# Properties predicted by machine learning for materials that may not exist (not simulated directly)

Sc$_{6}$Ni$_{16}$Si$_{7}$ (space group P$\bar{3}$m1) / ML-r2SCAN / ε″ (interband, 3 eV) 11.7
SrZn6Ga11Co9Ag2 (space group Cm) / ML-r2SCAN / ε″ (interband, 3 eV) 16.6
HfAu$_{4}$Pd$_{5}$ (space group P4/mmm) / ML-r2SCAN / ε″ (interband, 3 eV) 12.3
La$_{2}$Ge$_{2}$Bi (space group C2/c) / ML-r2SCAN / ε″ (interband, 3 eV) 15.7
Y$_{4}$MgAl$_{3}$Ga$_{3}$Cu (space group Amm2) / ML-r2SCAN / ε″ (interband, 3 eV) 15.3
Zr$_{2}$V$_{2}$Co$_{3}$Ag$_{3}$Rh$_{6}$ (space group P$\bar{1}$) / ML-r2SCAN / ε″ (interband, 3 eV) 21.2
Ta$_{4}$W$_{3}$Ni (space group Pmmm) / ML-r2SCAN / ε″ (interband, 3 eV) 16.7
Pd$_{3}$SnSc$_{2}$ (space group P2$_{1}$/m) / ML-r2SCAN / ε″ (interband, 3 eV) 12.0
La$_{4}$Ir$_{2}$Zn$_{3}$ (space group C2/m) / ML-r2SCAN / ε″ (interband, 3 eV) 12.7
Sr9Al4Ga8Ni12 (space group I-43m) / ML-r2SCAN / ε″ (interband, 3 eV) 9.1
Pt$_{3}$In$_{8}$Ga (space group F222) / ML-r2SCAN / ε″ (interband, 3 eV) 11.9
MgRhAl4Ge2 (space group P4/mmm) / ML-r2SCAN / ε″ (interband, 3 eV) 23.0
Au$_{2}$LiAl (space group Imm2) / ML-r2SCAN / ε″ (interband, 3 eV) 8.2
Ac$_{3}$YAl$_{5}$CuAu (space group Pmmn) / ML-r2SCAN / ε″ (interband, 3 eV) 12.8
BaLa$_{8}$Tl$_{10}$Tc$_{2}$Ir$_{5}$Au$_{4}$ (space group Pmm2) / ML-r2SCAN / ε″ (interband, 3 eV) 14.6
Mg$_{2}$IrGe$_{2}$ (space group C2/m) / ML-r2SCAN / ε″ (interband, 3 eV) 14.1
Ca2Ga4Fe2Ge4Bi (space group P-4m2) / ML-r2SCAN / ε″ (interband, 3 eV) 19.7
FNi$_{2}$Rh$_{3}$ (space group P6/mmm) / ML-r2SCAN / ε″ (interband, 3 eV) 12.0
Sc2MnRu3 (space group P63/mmc) / ML-r2SCAN / ε″ (interband, 3 eV) 18.0
YNb$_{2}$P$_{2}$ (space group I4/mmm) / ML-r2SCAN / ε″ (interband, 3 eV) 15.1
Nb3Rh2Pd (space group P4/mmm) / ML-r2SCAN / ε″ (interband, 3 eV) 18.4
SnSc$_{3}$Co$_{8}$ (space group R3m) / ML-r2SCAN / ε″ (interband, 3 eV) 15.0
TaNb8O (space group Fmmm) / ML-r2SCAN / ε″ (interband, 3 eV) 18.2
Hf$_{4}$ZnIn$_{16}$Au$_{3}$ (space group P6$_{3}$mc) / ML-r2SCAN / ε″ (interband, 3 eV) 16.4